Machine-learning estimates, not calculations

According to ML-HSE06, a complex of one H atom in an interstitial position and a single Ta atom replacing Al at nearest-neighbour separation in theta-Al2O3 has a stabilization energy of the pair in Ta_Al(+2) + H_i(-1) → Ta_Al–H_i(+1) of 2.65 eV. At the estimated HSE06 level, the Nb_Si-C_i pair in β-Si3N4 in P63/m shows a binding energy of the -3 complex of 0.67 eV. At the ML-predicted HSE06 level, a Be atom at an interstitial site beside substitutional F on the As sublattice in zinc-blende GaAs shows a neutral-state association energy of 2.14 eV. At the estimated HSE06 level, Ti in place of one Zn atom paired with a H interstitial in zinc-blende ZnS in F-43m shows a defect-pair binding energy for Ti_Zn(0) + H_i(-1) → Ti_Zn–H_i(-1) of 0.47 eV. According to ML-estimated HSE06, a fluorine interstitial beside substitutional silver on the gallium sublattice in wurtzite GaN in P63mc has a binding energy of the pair in charge state -2 of 0.2 eV. According to ML-HSE06, the 1NN complex of a single Y atom replacing Hf with an extra Li atom between lattice sites in monoclinic HfO2 has a binding energy associated with Y_Hf(0) + Li_i(+1) → Y_Hf–Li_i(+1) of 0.13 eV. According to estimated HSE06, the Sn-on-C substitution with Nb at a site normally held by Si as its nearest neighbour in 4H-SiC has a binding energy in the neutral charge state of 0.65 eV. According to ML-predicted HSE06, Mg at a site normally held by Hf next to the Zr-on-O substitution in HfZrO4 in Pc (an ordered alloy) has a binding energy for Mg_Hf(-2) + Zr_O(+2) → Mg_Hf–Zr_O(0) of 1.88 eV.